Estimated by a model fitted to DFT

{"formula": "monoclinic HfO2", "case": "La(Hf)–Se(O) center", "xc": "estimated DFT-HSE06", "complex binding energy (energy cost of separating the pair) for (La(Hf)–Se(O))^{1-} from La(Hf)^{1-} + Se(O)^{0} [eV]": 0.4}
{"formula": "monoclinic ZrO2", "sg": "P21/c", "case": "P on O's site next to Si on Zr's site", "xc": "ML-predicted DFT-HSE06", "complex binding energy (energy cost of separating the pair) for neutral defects [eV]": 1.66}
{"formula": "zinc-blende SiC", "case": "Al(Si)–Fe(Si) center", "xc": "surrogate DFT-HSE06", "complex binding energy (energy cost of separating the pair) for (Al(Si)–Fe(Si))^{1-} from Al(Si)^{1-} + Fe(Si)^{0} [eV]": 0.01}
{"formula": "alpha-Al2O3", "sg": "No. 167", "case": "Zr(Al)–Be(i) center", "xc": "surrogate DFT-HSE06", "complex binding energy (energy cost of separating the pair) for neutral defects [eV]": 1.36}
{"formula": "wurtzite GaN", "sg": "P63mc", "case": "Ta on Ga's site next to interstitial Fe", "xc": "ML-estimated DFT-HSE06", "remark": "shallow levels aren't counted", "transition level (4+/3+) above Ev [eV]": 0.12}
{"formula": "diamond cubic Si", "sg": "No. 227", "case": "V(Si)–C(i) center", "xc": "ML-DFT-HSE06", "complex binding energy (energy cost of separating the pair) for (V(Si)–C(i))^{1-} from V(Si)^{1-} + C(i)^{0} [eV]": 3}
{"formula": "wurtzite AlN", "sg": "P63mc", "case": "Cl on N's site next to interstitial Al", "xc": "ML-DFT-HSE06", "remark": "shallow levels aren't counted", "acceptor level (0/1−) above Ev [eV]": 5.21}